ML-DFT-r2SCAN gives ZnPt7Ba2P3 (space group #119) a shear modulus of 42.8 GPa.
ML-r2SCAN+rVV10 gives the (100) face of ordered Hg0.5Mg0.5S (space group #33) a surface energy per unit area of 0.51 J/m2.